| Compound | Symmetry | Case | Method | Remark | Result |
|---|---|---|---|---|---|
| rhodium metal | - | dilute solid solution of zinc | ML-r2SCAN | - | heat of solution from its element -0.6 eV |
| ZrRuBeGe (111) surface | F$\bar{4}$3m | - | ML-PBEsol | - | surface energy 1.5 J/m2 |
| ThSe(100) [Fm$\bar{3}$m] deposited on Sb$_{2}$Te(0001) [P$\bar{3}$m1] | - | - | ML-r2SCAN+rVV10 | this method failed a lab check | work of separation 1.1 J/m² |
| K$_{2}$NaErSe$_{3}$ | Pc | nitrogen replacing selenium ($\mathrm{N_{Se}}$) | ML-r2SCAN+rVV10 with HSE06 band edges | further charges may be stable; 4f levels left out | transition level above valence band (+1/0) 0.6 eV |
| silver | - | dilute solid solution of selenium | ML-r2SCAN | - | heat of solution from its element 0.1 eV |
| ZnS(110) [F$\bar{4}$3m] deposited on InP(110) [F$\bar{4}$3m] | - | - | ML-r2SCAN+rVV10 | this method failed a lab check | work of separation 0.8 J/m² |
| SrSn$_{x}$Ti$_{1-x}$O$_{3}$ (x = 0.75)/Ba$_{x}$Ca$_{1-x}$TiO$_{3}$ (x = 0.5) heterostructure grown on LaScO$_{3}$(001) | - | - | an ML model of a dielectric-dependent hybrid + spin-orbit coupling | this method failed a lab check | electron barrier from the first layer into the second -1.1 eV |
| FeCoPd2Rh12 | Fm-3m | - | ML-r2SCAN | - | estimated band gap 0.0 eV |